Estimates, from a fitted model

ML-estimated a-axis lattice constant [ångströms]
cubic Li8SnSb4 (Fd-3m) is 8.73
K2Br6PtS6 (P-3) is 10.21
trigonal K2Cd3SiAs4 (P-3m1) is 5.137
tetragonal Y4Ge2S3O7 (I41/amd) is 10.51
cubic YbMg2TaO6 (Fm-3m) is 6.53
rhombohedral CsYTe2 (R-3m) is 4.490
hexagonal RbPb2C2O6F (P63/mmc) is 5.161
tetragonal Lu0.68La0.32VO4 (I41/amd) is 7.30
Ba3Nb2CdO9 (P3c1) is 6.049
cubic Al0.87Ir0.13 (Fm-3m) is 7.10
rhombohedral Ge2Rh15 (R-3) is 7.18
cubic LiNiAs (F-43m) is 4.974
cubic GdGaCu2 (Fm-3m) is 6.38
hexagonal SrCdGe (P63/mmc) is 4.753
tetragonal KCo2O2 (I4/mmm) is 3.691
rhombohedral Ag0.98Cu0.02CrSe2 (R3m) is 3.705
hexagonal Nb0.885B1.9O0.1 (P6/mmm) is 3.152
BaCo0.26Ni0.74S2 (P4/nmm) is 6.084
tetragonal SrYCoO4 (I4/mmm) is 3.836
rhombohedral CsSbO3 (R-3) is 5.844
Zr0.95Ti0.05O0.8 (Fm-3m) is 8.19
cubic AgNi2F5 (P4132) is 6.94
cubic FePtGa6 (Im-3) is 7.35
cubic Hf2SnN4 (Fd-3m) is 9.46